{"compound": "orthorhombic SrCaCuO2I2", "space_group": "#63", "method": "ML-r²SCAN+U+rVV10", "predicted smallest valence-to-conduction band separation at the same k-point [eV]": 1.34}
{"compound": "triclinic Ra2V2O7", "space_group": "#2", "method": "ML-r²SCAN+U", "predicted smallest valence-to-conduction band separation at the same k-point [eV]": 3.87}
{"compound": "double perovskite Ba2ErSbO6", "method": "ML-r2SCAN meta-GGA", "remark": "4f levels left out", "predicted smallest valence-to-conduction band separation at the same k-point [eV]": 4.75}
{"compound": "triclinic Ba3P4O13 (barium tetraphosphate)", "space_group": "#2", "method": "ML-r2SCAN meta-GGA", "predicted smallest valence-to-conduction band separation at the same k-point [eV]": 6.05}
{"compound": "monoclinic Ca3Ga2Os3O12", "space_group": "#4", "method": "ML-HSE06 hybrid DFT", "predicted smallest valence-to-conduction band separation at the same k-point [eV]": 1.49}
{"compound": "monoclinic ZrSn2F8", "space_group": "#12", "method": "ML-r²SCAN+rVV10", "predicted smallest valence-to-conduction band separation at the same k-point [eV]": 4.26}
{"compound": "orthorhombic Ti2BrTe3", "space_group": "#31", "method": "ML-r²SCAN+U+rVV10", "predicted smallest valence-to-conduction band separation at the same k-point [eV]": 0.35}
{"compound": "K4Na6Sm5Nb5O25", "space_group": "P42/m", "method": "ML-HSE06 hybrid DFT", "remark": "4f levels left out", "predicted smallest valence-to-conduction band separation at the same k-point [eV]": 4.74}
{"compound": "Na3TbV10Zn3O31", "space_group": "P21", "method": "ML-DFT (PBEsol)", "remark": "4f levels left out", "predicted smallest valence-to-conduction band separation at the same k-point [eV]": 2.44}
{"compound": "K2Mn2VO4(SbO4)", "space_group": "P21/c", "method": "ML-r²SCAN+U", "predicted smallest valence-to-conduction band separation at the same k-point [eV]": 2.24}
{"compound": "orthorhombic NiGe2O5", "space_group": "#64", "method": "ML-GW (G₀W₀@r²SCAN)", "predicted smallest valence-to-conduction band separation at the same k-point [eV]": 3.34}
{"compound": "YAuF6", "space_group": "Fm-3m", "method": "ML-r2SCAN meta-GGA", "predicted smallest valence-to-conduction band separation at the same k-point [eV]": 2.11}
{"compound": "orthorhombic MnSb2S4", "space_group": "#62", "method": "ML-HSE06 hybrid DFT", "predicted smallest valence-to-conduction band separation at the same k-point [eV]": 1.82}
{"compound": "triclinic N19H16F4O", "space_group": "#2", "method": "ML-r²SCAN+rVV10", "predicted smallest valence-to-conduction band separation at the same k-point [eV]": 2.30}
{"compound": "monoclinic Ca2BeGa2Se6", "space_group": "#9", "method": "ML-HSE06 hybrid DFT", "predicted smallest valence-to-conduction band separation at the same k-point [eV]": 3.01}
{"compound": "triclinic KNaMg3O4", "space_group": "#2", "method": "ML-r2SCAN meta-GGA", "predicted smallest valence-to-conduction band separation at the same k-point [eV]": 3.68}
{"compound": "rhombohedral LuBiTe3", "space_group": "#160", "method": "ML-HSE06 hybrid DFT", "predicted smallest valence-to-conduction band separation at the same k-point [eV]": 1.40}
{"compound": "Nb2VO6", "space_group": "P42/mnm", "method": "ML-DFT (PBEsol)", "predicted smallest valence-to-conduction band separation at the same k-point [eV]": 0.18}
{"compound": "orthorhombic Ra4O3H2", "space_group": "#64", "method": "ML-HSE06 hybrid DFT", "predicted smallest valence-to-conduction band separation at the same k-point [eV]": 3.69}
{"compound": "cubic Tl2Ba2Te3", "space_group": "#199", "method": "ML-HSE06 hybrid DFT", "predicted smallest valence-to-conduction band separation at the same k-point [eV]": 2.15}
{"compound": "monoclinic K4TeSe5", "space_group": "#11", "method": "ML-HSE06 hybrid DFT", "predicted smallest valence-to-conduction band separation at the same k-point [eV]": 1.46}
{"compound": "LaTeF", "space_group": "P4/nmm", "method": "ML-r2SCAN meta-GGA", "predicted smallest valence-to-conduction band separation at the same k-point [eV]": 1.04}
{"compound": "trigonal Nb3TeICl6", "space_group": "#156", "method": "ML-r²SCAN+rVV10", "predicted smallest valence-to-conduction band separation at the same k-point [eV]": 0.95}
{"compound": "trigonal K4Eu2SnTeP4S14", "space_group": "#143", "method": "ML-HSE06 hybrid DFT", "predicted smallest valence-to-conduction band separation at the same k-point [eV]": 1.84}